formula, symmetry, method, result
VTeO4, P21/c, ML-r2SCAN+U+rVV10 and HSE06, refractive index 2.1
AsTe2Se6, #12, ML-r2SCAN+rVV10, longitudinal sound velocity 3.0 km s⁻¹